Estimates for ideal, clean interfaces

estimated r²SCAN+rVV10 predicts that P213 CoSi(111) on P6/mmm LaZn5(0001) has a work of separation of 3.43 J/m².

estimated r²SCAN+rVV10 predicts that RuTe2(110) (Pa-3)/CaBr2(010) (Pnnm) has a work of separation of 0.59 J/m².

estimated r²SCAN+rVV10 predicts that Cu2GeS3(010) (Cc)/ZnGeP2(100) (I-42d) has a work of separation of 0.79 J/m².

estimated r²SCAN+rVV10 predicts that In(001) (I4/mmm)/Mg(10-10) (P6_3/mmc) has a work of separation of 1.25 J/m².

estimated r²SCAN+rVV10 gives Pnma Ni3B(001) on P63mc GaN(10-10) (remark: this method failed a lab check: work of separation) a work of separation of 3.4 J/m².

estimated r²SCAN+rVV10 gives CuAu(110) (P4/mmm)/Ge4As2Te7(0001) (R-3m) (remark: this method failed a lab check: work of separation) a work of separation of 1.17 J/m².

estimated r²SCAN+rVV10 gives ScF3(110) (Pm-3m)/Cs2PtC2(10-10) (P-3m1) a work of separation of 0.42 J/m².

estimated r²SCAN+rVV10 predicts that NaInS2(10-14) (R-3m)/LaScO3(100) (Pnma) has a work of separation of 0.88 J/m².

estimated r²SCAN+rVV10 gives LiTl(110) (Pm-3m)/As2S3(010) (P2_1/c) (remark: this method failed a lab check: work of separation) a work of separation of 0.68 J/m².

estimated r²SCAN+rVV10 predicts that LiGa(111) (Fd-3m)/Zr5Al3C(0001) (P6_3/mcm) has a work of separation of 1.74 J/m².

estimated r²SCAN+rVV10 predicts that ScAl3N4(010) (Cm) [wurtzite (11-20)]/Zn2PN3(100) (Cmc2_1) has a work of separation of 3.73 J/m².

estimated r²SCAN+rVV10 predicts that Gd2BiO2(001) (I4/mmm)/NaRhO2(10-14) (R-3m) (remark: this method failed a lab check: work of separation) has a work of separation of 2.75 J/m².

estimated r²SCAN+rVV10 predicts that CaAg(111) (Cmcm)/MoO2(10-1) (P2_1/c) has a work of separation of 1.91 J/m².

estimated r²SCAN+rVV10 gives Pm-3m YAg(100) on I4/mcm Hf2Si(101) a work of separation of 2.81 J/m².

estimated r²SCAN+rVV10 gives Ti8C5(01-15) (R-3m)/Y4C5(100) (Pbam) a work of separation of 1.62 J/m².

estimated r²SCAN+rVV10 predicts that VRh3(100) (Pm-3m)/ScB2(0001) (P6/mmm) has a work of separation of 6.24 J/m².

estimated r²SCAN+rVV10 predicts that CaWO4(001) (I4_1/a)/BaF2(111) (Fm-3m) has a work of separation of 0.62 J/m².

estimated r²SCAN+rVV10 predicts that I4/mcm Ir3Si(101) on P42/mnm IrO2(101) has a work of separation of 3.39 J/m².

estimated r²SCAN+rVV10 gives Zr(0001) (P6_3/mmc)/AuSn(0001) (P6_3/mmc) a work of separation of 3.17 J/m².

estimated r²SCAN+rVV10 predicts that PtSi(101) (Pnma)/CaAgAs(10-10) (P-62m) (remark: this method failed a lab check: work of separation) has a work of separation of 2.06 J/m².

estimated r²SCAN+rVV10 predicts that Ni3Sn4(100) (C2/m)/Sm(0001) (P6_3/mmc) has a work of separation of 3.1 J/m².

estimated r²SCAN+rVV10 gives PrPt2(111) (Fd-3m)/YRh2(111) (Fd-3m) a work of separation of 4.24 J/m².

estimated r²SCAN+rVV10 gives Yb(111) (Fm-3m)/RbLuSe2(10-14) (R-3m) (remark: this method failed a lab check: work of separation) a work of separation of 0.66 J/m².

estimated r²SCAN+rVV10 predicts that Ru2Si(100) (Pnma)/YGa2(10-11) (P6/mmm) has a work of separation of 3.51 J/m².